compound & space group & method & result \\
\hline
Ca-Y-Ag compound Ca$_{5}$YAg$_{2}$ & Pbam, no. 55 & ML-r2SCAN meta-GGA & predicted band gap with spin-orbit coupling 0.0 eV \\
Gd-V-In-Rh compound Gd$_{9}$V$_{6}$In$_{15}$Rh$_{7}$ & Cmcm, no. 63 & ML-r2SCAN meta-GGA & elastic constant (C13) 63 GPa \\